{"formula": "hexagonal V6Ge2Se", "sg": "P-62m, No. 189", "xc": "ML-r2SCAN meta-GGA", "modulus of hydrostatic compression [GPa]": 122}
{"formula": "hexagonal Cd3Y", "sg": "P6_3/mmc, No. 194", "xc": "ML-r2SCAN meta-GGA", "modulus of hydrostatic compression [GPa]": 65}
{"formula": "Ni2In2O5", "sg": "C2/c", "xc": "ML-r²SCAN+U", "modulus of hydrostatic compression [GPa]": 168}
{"formula": "orthorhombic Cu11La3", "sg": "Immm, No. 71", "xc": "ML-r2SCAN meta-GGA", "modulus of hydrostatic compression [GPa]": 90}
{"formula": "tetragonal CaMnORu", "sg": "P4/nmm, No. 129", "xc": "ML-r2SCAN meta-GGA", "modulus of hydrostatic compression [GPa]": 99}
{"formula": "hexagonal SrP2O6", "sg": "P6_3/mcm, No. 193", "xc": "ML-r2SCAN meta-GGA", "modulus of hydrostatic compression [GPa]": 94}
{"formula": "triclinic Ga5IrMg", "sg": "P1, No. 1", "xc": "ML-r2SCAN meta-GGA", "modulus of hydrostatic compression [GPa]": 84}
{"formula": "hexagonal Ru2NiTa4HfC3", "sg": "P6_3/mmc, No. 194", "xc": "ML-r2SCAN meta-GGA", "modulus of hydrostatic compression [GPa]": 263}
{"formula": "spinel In2HgS4", "xc": "ML-r²SCAN+rVV10", "modulus of hydrostatic compression [GPa]": 75}
{"formula": "Zr4Mn4SiBi2Sb2", "sg": "P21/m", "xc": "ML-r2SCAN meta-GGA", "modulus of hydrostatic compression [GPa]": 84}
{"formula": "monoclinic La4N2O3", "sg": "C2/m, No. 12", "xc": "ML-r2SCAN meta-GGA", "modulus of hydrostatic compression [GPa]": 92}
{"formula": "monoclinic Au2RhLa", "sg": "C2/c, No. 15", "xc": "ML-r2SCAN meta-GGA", "modulus of hydrostatic compression [GPa]": 112}
{"formula": "trigonal NbCr2Sn4S9", "sg": "P321, No. 150", "xc": "ML-r2SCAN meta-GGA", "modulus of hydrostatic compression [GPa]": 31}
{"formula": "Pt2SnO6", "sg": "C2/m", "xc": "ML-r²SCAN+rVV10", "modulus of hydrostatic compression [GPa]": 63}
{"formula": "K2BeF4", "sg": "Pnma", "xc": "ML-r2SCAN meta-GGA", "modulus of hydrostatic compression [GPa]": 36}
{"formula": "ZnGaSn", "sg": "I4mm", "xc": "ML-r2SCAN meta-GGA", "modulus of hydrostatic compression [GPa]": 59}